# A fitted model's guesses for possibly hypothetical materials

Formula, Theory, γ_int [J m-2]
Yb₃Si₅–O-terminated diamond(110) interface, ML-r2SCAN, -2.74
PtGa2 on AlGaSb2(110), ML-r2SCAN, 0.57
Ta on BP(001), ML-r2SCAN, 0.82
BeAu–Si(100) interface, ML-r2SCAN, 0.89
La₂Ni₃–AlGaN₂(0001) interface, ML-r2SCAN, 0.30
YRh₅–AlAs(001) interface, ML-r2SCAN, -0.67
VNi₂Ga–AlN(000-1) interface, ML-r2SCAN, 2.15
NbNi₃–CdTe(110) interface, ML-r2SCAN, 1.15
LaPd₃–AlGaN₂(10-10) interface, ML-r2SCAN, 1.02
IrTe₂–SiGe(100) interface, ML-r2SCAN, 0.55
YIn3 on Ga2AsSb(110), ML-r2SCAN, 0.29
V3Rh on InAlP2(110), ML-r2SCAN, 0.65
Pt2Ga3 on CdZnTe2(001), ML-r2SCAN, 0.75
Zr₅Ge₃–c-BN(110) interface, ML-r2SCAN, 3.13
MgIn–SiGe(100) interface, ML-r2SCAN, 0.60
ErSb on diamond(110), ML-r2SCAN, 4.33